Estimated by a model fitted to DFT

Task: estimate the estimated HSE result for a C atom occupying an O lattice site next to an I atom occupying an O lattice site in monoclinic hafnium oxide.
Answer: Eb for C_O^{+} + I_O^{+} -> (C_O-I_O)^{2+} (> 0 is attractive) 1.32 eV

Q: What does surrogate HSE give for a Ga atom occupying a Si lattice site next to a vanadium atom occupying a Si lattice site in 4H-silicon carbide?
A: The Eb for Ga_Si^{-} + vanadium_Si^{-} -> (Ga_Si-vanadium_Si)^{2-} (> 0 is attractive) is -0.48 eV.

Task: estimate the estimated HSE result for a Ca atom occupying a Ga lattice site next to a native N interstitial in wurtzite gallium nitride.
Answer: Eb for Ca_Ga^{0} + N_i^{+} -> (Ca_Ga-N_i)^{+} (> 0 is attractive) 1.38 eV

Task: estimate the ML-estimated HSE result for the Na interstitial next to the O interstitial in silicon-I.
Answer: Eb for Na_i^{+} + O_i^{0} -> (Na_i-O_i)^{+} (> 0 is attractive) 0.35 eV

Q: What does estimated HSE give for a Mo atom occupying a B lattice site next to a Nb atom occupying a B lattice site in c-boron nitride?
A: The Eb for neutral pair from neutral constituents (> 0 is attractive) is 1.65 eV.

Task: estimate the estimated HSE result for a S atom occupying an O lattice site next to the H interstitial in monoclinic zirconia in No. 14.
Answer: Eb for S_O^{4+} + H_i^{+} -> (S_O-H_i)^{5+} (> 0 is attractive) -0.3 eV